crystal, space group, functional, remark, result
CsTlMnCl4, P21/m, ML-r2SCAN+U+rVV10, -, electron effective mass m* 1.11 m_e
MgxZn1−xO (x = 0.125)/AlxGa1−xN (x = 0.4375) heterojunction (substrate: InN(0001)), -, ML-HSE06 + spin-orbit coupling, this method failed a lab check, barrier height for holes going from Mg0.125Zn0.875O to Al0.4375Ga0.5625N 0.03 eV